Surrogate-model predictions

[ML-HSE06] monoclinic ZrO2, Ba on Zr's site next to interstitial Ni (remark: shallow levels aren't counted): thermodynamic charge transition level (0/-1) from the valence band = 2.68 eV
[ML-estimated HSE06] wurtzite BeO, Ag on Be's site next to C on O's site (remark: shallow levels aren't counted): E(+3/+2) − E_VBM = 1.66 eV